Q: What does ML-r2SCAN give for a-ZrO2 covered by crystalline Hf3VN4, with 2 interfacial O atoms per nm² (remark: a learned potential made the glass; this method failed a lab check)?
A: The effective work function is 3.64 eV.

Task: estimate the ML-r2SCAN result for crystalline NiRu on amorphous ZrO2 with 7 O/nm² between them (remark: a learned potential made the glass; this method failed a lab check).
Answer: effective work function 5.43 eV